Machine-learning estimates, not calculations

Within ML-predicted HSE06, Si on the O sublattice in the first coordination shell of substitutional Ca on the Al site in α-Al2O3 (remark: shallow levels aren't counted) is found to have a transition level above valence band (-2/-3) of 5.54 eV.
Within ML-predicted HSE06, interstitial Be in the first coordination shell of one Re atom in place of a host Ga atom in zinc-blende GaP (remark: shallow levels aren't counted) is found to have a thermodynamic 0/-1 level above the valence band of 1.91 eV.
Within ML-predicted HSE06, Ca on Si's site next to interstitial O in beta-Si3N4 (remark: shallow levels aren't counted) is found to have a ε(-1/-2) above the valence band maximum of 2 eV.
Within ML-predicted HSE06, Ag on Ga's site next to Ag on Ga's site in zinc-blende GaAs (remark: shallow levels aren't counted) is found to have a ε(-2/-3) referenced to the valence band edge of 0.91 eV.
Within surrogate HSE06, the Re_Hf-Li_i complex in baddeleyite-type HfO2 (remark: shallow levels aren't counted) is found to have a +4/+3 level, VBM-referenced of 1.77 eV.
A H_i interstitial beside interstitial copper in α-quartz SiO2 in P3221 was studied in ML-HSE06 (remark: shallow levels aren't counted), where its E(+3/+2) − E_VBM equals 0.67 eV.
One Sb atom in place of a host Ge atom paired with Mn at an interstitial site at nearest-neighbour distance in rutile GeO2 was studied in ML-HSE06 (remark: shallow levels aren't counted), where its transition level above valence band (+2/+1) equals 2.79 eV.
Mg occupying one C site directly beside the Pd_C substitutional defect in cubic diamond (C) was studied in surrogate HSE06 (remark: shallow levels aren't counted), where its position of the +1/0 level above the VBM equals 1.08 eV.
Substitutional As on the N site paired with an interstitial O atom at nearest-neighbour distance in h-BN was studied in surrogate HSE06 (remark: shallow levels aren't counted), where its ε(+2/+1) − E_V equals 0.66 eV.
Within ML-HSE06, the nearest-neighbour configuration of an interstitial C atom and Na at a site normally held by Mo in bulk 2H-MoS2 (remark: shallow levels aren't counted) is found to have a 0/-1 thermodynamic level (from VBM) of 0.4 eV.
Within estimated HSE06, a nearest-neighbor pair of yttrium replacing a gallium atom and carbon substituting for nitrogen in wurtzite GaN (remark: shallow levels aren't counted) is found to have a +5/+3 level relative to the VBM of 0.03 eV.
Within ML-predicted HSE06, substitutional Zn on the Si site directly beside B occupying one Si site in SiGe, ordered as zinc blende (the real alloy is random) (remark: shallow levels aren't counted) is found to have an energy of the -2/-3 transition above the valence band top of 0.74 eV.
Within surrogate HSE06, the 1NN complex of O substituting for Te with Al occupying one Cd site in zinc-blende CdTe (remark: shallow levels aren't counted) is found to have a transition level above valence band (+1/-1) of 1.51 eV.
Within surrogate HSE06, a gallium atom occupying a silicon site next to a Mn_i interstitial in 3C-SiC in F-43m (remark: shallow levels aren't counted) is found to have a transition level above valence band (+1/0) of 1.64 eV.
Within ML-predicted HSE06, Ga at a P site beside a F_P substitution in zinc-blende InP (remark: shallow levels aren't counted) is found to have a thermodynamic charge transition level (+1/0) from the valence band of 0.61 eV.
Within estimated HSE06, substitutional F on the O site and Be substituting for La side by side in hexagonal La2O3 in P-3m1 (remark: shallow levels aren't counted) is found to have a +2/+1 ionization level above the VBM of 0.96 eV.